Q: What does ML-r2SCAN+rVV10 with HSE06 band edges give for trigonal Zr<sub>5</sub>Te<sub>6</sub>(11-20) on rhombohedral CdCN<sub>2</sub>(01-12) (remark: this method failed a lab check)?
A: The Φ<sub>Bn</sub> is 1.49 eV.

Q: What does ML-r2SCAN+rVV10 with HSE06 band edges give for rhombohedral LiPb(01-12) on tetragonal Ca<sub>4</sub>Sb<sub>2</sub>O(001) (remark: this method failed a lab check)?
A: The Φ<sub>Bn</sub> is 0.54 eV.

Task: estimate the ML-r2SCAN+rVV10 with HSE06 band edges result for hexagonal LaZn<sub>5</sub>(10-10) on orthorhombic Sc<sub>2</sub>S<sub>3</sub>(001) (remark: this method failed a lab check).
Answer: Φ<sub>Bn</sub> 0.15 eV

Q: What does ML-r2SCAN+rVV10 with HSE06 band edges give for P63/mmc Ta2GaC(0001) on P21/m TiS3(001) (remark: this method failed a lab check)?
A: The Φ<sub>Bn</sub> is -0.01 eV.

Task: estimate the ML-r2SCAN+rVV10 with HSE06 band edges result for hexagonal Ti<sub>5</sub>Si<sub>3</sub>(10-10) on hexagonal BN(0001) (remark: this method failed a lab check).
Answer: Φ<sub>Bn</sub> 1.68 eV

Task: estimate the ML-r2SCAN+rVV10 with HSE06 band edges result for body-centered tetragonal In(001) on zinc-blende AlSb(110) (remark: this method failed a lab check).
Answer: Φ<sub>Bn</sub> 1.06 eV

Task: estimate the ML-r2SCAN+rVV10 with HSE06 band edges result for tetragonal TaP(101) on tetragonal AgLaOS(001) (remark: this method failed a lab check).
Answer: Φ<sub>Bn</sub> 1.22 eV

Q: What does ML-r2SCAN+rVV10 with HSE06 band edges give for I4/mmm La2BiO2(101) on R-3m RbNdSe2(0001) (remark: this method failed a lab check; 4f levels left out)?
A: The Φ<sub>Bn</sub> is 1.21 eV.